Estimates, from a fitted model

# ML-estimated band gap [eV]; ML-estimated highest zone-centre phonon frequency [cm-1]; ML-estimated thermal conductivity λ [W/m·K]
Eu4NaC3Br3N6, 2.4, 1410, 2.44
KAs5O8 (space group P21/c), 3.8, 838, 1.96
Ho2Ga0.7Hf0.3S5, 2.4, 407, 1.13
MgCaF4 (space group Cmc21), 11.1, 519, 4.22
RbEuCl3, 3.0, 219, 1.08
CaSr3Sn4O12, 4.3, 761, 2.70
CuSi0.952N0.952S0.97Br0.03, 3.5, 1001, 3.53
Sr3Si(BiSe4)2, 1.2, 404, 0.439
Sr2DyInSe5 (space group Cmc21), 2.3, 241, 0.78
CsSmSnSe4, 2.0, 248, 0.69
CdAg2SnS4, 1.8, 347, 0.97
Sr0.3Mg2.7P2Se8, 2.4, 482, 1.32
KTaS2O7, 4.4, 1139, 2.10
Ga0.832In0.168As0.1Sb0.9, 0.56, 242, 5.4
Rb2HgI4, 2.9, 153, 0.424
Li0.98Ag0.02I (space group Fm-3m), 5.7, 150, 0.96